Predictions of a model fitted to DFT for known or invented materials (not first-principles results):

When Sr2PtGe [P4/mmm] is calculated with ML-DFT-r2SCAN, the ratio of bulk to shear moduli (K/G) is 2.23. When orthorhombic Ta3Ti5W2C10 [Cmmm, orthorhombic] is calculated with ML-DFT-r2SCAN, the ratio of bulk to shear moduli (K/G) is 1.39. We ran ML-DFT-r2SCAN on tetragonal La4Zn12Ag3Pd2Rh3 [I-4, tetragonal] and found that its ratio of bulk to shear moduli (K/G) is 3.33. When monoclinic ZrTa3Er [C2/m, monoclinic] is calculated with ML-DFT-r2SCAN, the ratio of bulk to shear moduli (K/G) is 2.93. When tetragonal InCr2AsO6 [I4, tetragonal] is calculated with ML-r2SCAN+U, the ratio of bulk to shear moduli (K/G) is 2.33. When Al4SiGa5 [P4/mmm] is calculated with ML-DFT-r2SCAN, the ratio of bulk to shear moduli (K/G) is 5.66. When triclinic Ca2InRu3 [P1, triclinic] is calculated with ML-DFT-r2SCAN, the ratio of bulk to shear moduli (K/G) is 2.66. We ran ML-DFT-r2SCAN on tetragonal CaAlH [P4/nmm, tetragonal] and found that its ratio of bulk to shear moduli (K/G) is 1.43. We ran ML-DFT-r2SCAN on monoclinic Ti8GaGePtAuC4 [P2/m, monoclinic] and found that its ratio of bulk to shear moduli (K/G) is 1.91. We ran ML-DFT-r2SCAN on rhombohedral Pb7Ga(BO3)6 [R-3, rhombohedral] and found that its ratio of bulk to shear moduli (K/G) is 2.27. When monoclinic Ca3Sn2 [C2/c, monoclinic] is calculated with ML-DFT-r2SCAN, the ratio of bulk to shear moduli (K/G) is 1.55. When tetragonal LaMn4P2 [P42/mnm, tetragonal] is calculated with ML-DFT-r2SCAN, the ratio of bulk to shear moduli (K/G) is 1.28. When tetragonal Ca2Sc4P3O2 [I4/mmm, tetragonal] is calculated with ML-DFT-r2SCAN, the ratio of bulk to shear moduli (K/G) is 1.58. We ran ML-DFT-r2SCAN on hexagonal Ti4Pt2AlGe [P-6m2, hexagonal] and found that its ratio of bulk to shear moduli (K/G) is 2.58. We ran ML-DFT-r2SCAN on orthorhombic Ba3Co2WO9 [Immm, orthorhombic] and found that its ratio of bulk to shear moduli (K/G) is 2.00. We ran ML-r2SCAN+rVV10 on orthorhombic CaMgSnS4 [Pmmm, orthorhombic] and found that its ratio of bulk to shear moduli (K/G) is 2.11.